Machine-learning estimates for possibly hypothetical materials:

Calculations on a film of NiGa on Si(111) with ML-r2SCAN with HSE06 band edges (remark: this method failed a lab check) yield an electron barrier of 0.6 eV.
Calculations on monoclinic Na4CuPt3O8 (space group No. 12) (at T = 300 K) with ML-r2SCAN yield an isotopically pure lattice thermal conductivity of 10 W/(m K).